Crystal	Functional	Remark	n-type barrier height [eV]
orthorhombic V3B4(112)/cubic ZnSe(110) Schottky contact	ML-r²SCAN+rVV10 with HSE06 band edges	this method failed a lab check	0.47
β′-NbRu(101)/cubic LiCl(100) Schottky contact	ML-r²SCAN+rVV10 with HSE06 band edges	this method failed a lab check	3.13
orthorhombic Hf3AlN(001)/tetragonal InGaP2(100) [zincblende (110)] Schottky contact	ML-r²SCAN+rVV10 with HSE06 band edges	this method failed a lab check	0.78
Pm-3m TmMg(110) on Fm-3m HgF2(110)	ML-r²SCAN+rVV10 with HSE06 band edges	this method failed a lab check; 4f levels left out	-0.26
I4/mcm Co2B(110) on Pnnm OsP2(010)	ML-r²SCAN+rVV10 with HSE06 band edges	this method failed a lab check	0.15
fcc Pd(111)/tetragonal BaTe3(100) Schottky contact	ML-r²SCAN+rVV10 with HSE06 band edges	this method failed a lab check	0.90
hexagonal Ta3AlC2(0001)/PbFCl-type LaSF(001) Schottky contact	ML-r²SCAN+rVV10 with HSE06 band edges	this method failed a lab check	-0.29
Fm-3m Al(100) on F-43m AlP(110)	ML-r²SCAN+rVV10 with HSE06 band edges	this method failed a lab check	0.61
P63/mmc Ti3Al(10-10) on Fm-3m PoO2(110)	ML-r²SCAN+rVV10 with HSE06 band edges	this method failed a lab check	-0.04
rutile RuO2(101)/rhombohedral MgCN2(01-12) Schottky contact	ML-r²SCAN+rVV10 with HSE06 band edges	this method failed a lab check	3.49
Pm-3m LaMg(111) on Pnma GdAlO3(110)	ML-r²SCAN+rVV10 with HSE06 band edges	this method failed a lab check; 4f levels left out	2.29
hexagonal Sr(0001)/enargite Cu3AsS4(010) Schottky contact	ML-r²SCAN+rVV10 with HSE06 band edges	this method failed a lab check	0.27
hexagonal WC(10-10)/cubic SrTiO3(110) Schottky contact, coincidence cell 2	ML-r²SCAN+rVV10 with HSE06 band edges	this method failed a lab check	0.29
orthorhombic Ti3B4(001)/tetragonal SrMoO4(001) Schottky contact	ML-r²SCAN+rVV10 with HSE06 band edges	this method failed a lab check	0.49
Im-3m Cr(110) on Fddd RuGa2(111)	ML-r²SCAN+rVV10 with HSE06 band edges	this method failed a lab check	0.77
Mn5Si3-type Y5Si3(10-10)/hexagonal Si3N4(0001) Schottky contact	ML-r²SCAN+rVV10 with HSE06 band edges	this method failed a lab check	3.59
Pm-3m HfRu(110) on P21/c LaVO4(010)	ML-r²SCAN+rVV10 with HSE06 band edges	this method failed a lab check	0.68
rhombohedral Sb(0001)/benitoite-type BaTiSi3O9(11-20) Schottky contact	ML-r²SCAN+rVV10 with HSE06 band edges	this method failed a lab check	0.96
orthorhombic RuB2(110)/monoclinic LuNbO4(110) Schottky contact	ML-r²SCAN+rVV10 with HSE06 band edges	this method failed a lab check	1.78
cubic LaSe(100)/hexagonal MoSe2(0001) Schottky contact	ML-r²SCAN+rVV10 with HSE06 band edges	this method failed a lab check	0.37
tetragonal ZrS(001)/hexagonal BaAgP(0001) Schottky contact	ML-r²SCAN+rVV10 with HSE06 band edges	this method failed a lab check	0.99
Fd-3m LaMg2(111) on P2/c InNbO4(010)	ML-r²SCAN+rVV10 with HSE06 band edges	this method failed a lab check	0.58
C15 PrMg2(100)/perovskite YScO3(001) Schottky contact	ML-r²SCAN+rVV10 with HSE06 band edges	this method failed a lab check; 4f levels left out	2.20
orthorhombic Pd3B(001)/wurtz-stannite Cu2CdSiSe4(010) Schottky contact	ML-r²SCAN+rVV10 with HSE06 band edges	this method failed a lab check	0.62